Ba7YbZn4O4 in R3m was studied in ML-r2SCAN+rVV10, where its bulk modulus B equals 33.0 GPa.